These calculated values have been blurred a little, so none is exact.

Result for interstitial tungsten (W_i) diffusion in Ge (q = 0) (remark: At the highest saddle the closed shell isn't the lowest electronic state; If the spin changes on the way, to 2 unpaired electrons, the barrier in r2SCAN in the smaller cell could be as low as 0.76 eV; If the spin changes on the way, to 4 unpaired electrons, the barrier in r2SCAN in the smaller cell could be as low as 0.84 eV), approximate DFT-HSE06 level, migration barrier in all three dimensions: about 1.07 eV.
In the case of interstitial zinc (Zn_i) diffusion in rhombohedral YOF (q = 0), the E_mig within the (0 0 1) plane from approximate DFT-HSE06 is 1.3 eV.
Within the approximate DFT-r2SCAN approximation, the migration barrier height along [1 0 -1] for vacancy-assisted diffusion of substitutional gallium on titanium sites in C54 TiSi2 takes the value 3.6 eV.
Based on approximate DFT-r2SCAN, the migration barrier in all three dimensions for interstitial molybdenum (Mo_i) diffusion in ZnSe (q = +3, unpaired electrons: 3) is estimated at about 1.41 eV.
For a system consisting of vacancy-assisted diffusion of substitutional fluorine on oxygen sites in bixbyite Y2O3 (q = +1), the approximate DFT-HSE06 migration barrier in all three dimensions is about 1.82 eV.
Within the approximate DFT-r2SCAN approximation, the E_mig within the (0 0 1) plane for interstitial phosphorus (P_i) diffusion in ZnO (q = +3) (remark: In r2SCAN a form with the displaced host atom further from the guest, or the host further rearranged, lies up to 0.3 eV below the lowest compact form; At the lowest form or the saddle a carrier is only weakly bound, and spreads over much of the supercell) takes the value 1.68 eV.
